Estimated by a model fitted to DFT

[estimated HSE06] 4H-SiC, P on Si's site next to a vacancy of C (remark: shallow levels aren't counted): charge transition level (0/-1) below the conduction band minimum = 0.85 eV
[estimated HSE06] zircon, ZrSiO4, 1NN complex of the C-on-O substitution with Sr at a site normally held by Si (remark: shallow levels aren't counted): +2/0 thermodynamic level below the CBM = 3.28 eV
[ML-HSE06] monoclinic HfO2, W_Hf substitution next to interstitial Li (remark: shallow levels aren't counted): transition level below conduction band (+1/0) = 1.18 eV
[estimated HSE06] hexagonal GaN, nearest-neighbour pair of a single F atom replacing N and an interstitial O atom (remark: shallow levels aren't counted): distance of the +2/0 level below the conduction band = 2.41 eV
[surrogate HSE06] monoclinic ZrO2, empty O lattice site in the first coordination shell of substitutional Te on the O site (remark: shallow levels aren't counted): 0/-1 thermodynamic level below the CBM = 0.28 eV
[ML-predicted HSE06] rock-salt MgO, complex of scandium replacing a magnesium atom and a Cl_i interstitial (remark: shallow levels aren't counted): ε(0/-1) measured down from the conduction band edge = 0.07 eV
[surrogate HSE06] hexagonal La2O3 (space group P-3m1), K on La's site next to K on La's site (remark: shallow levels aren't counted): charge transition level (0/-2) below the conduction band minimum = 4.11 eV
[surrogate HSE06] wurtzite ZnO (space group P63mc), 1NN complex of Sn at a site normally held by Zn with the Ga-on-Zn substitution (remark: shallow levels aren't counted): transition level below conduction band (+3/+2) = 0.57 eV
[ML-estimated HSE06] h-BN (space group P63/mmc), Ga on B's site next to Ti on B's site (remark: shallow levels aren't counted): transition level below conduction band (0/-1) = 1.3 eV
[surrogate HSE06] silicon, complex of silver at a silicon site and zinc replacing a silicon atom (remark: shallow levels aren't counted): energy of the 0/-1 transition below the conduction band bottom = 0.72 eV